Predictions of a model fitted to DFT for materials that may not exist.

formula; symmetry; case; method; remark; result
Ag2P; Fm-3m; (110) surface; ML-r2SCAN+rVV10; -; work function Φ 4.8 eV
Ga0.1875Al0.8125As/AlSb heterostructure, (001) orientation, at the in-plane lattice constant of GaAs; -; -; ML-HSE06 + SOC; this method failed a lab check; conduction-band offset (AlSb minus Al0.8125Ga0.1875As) -0.2 eV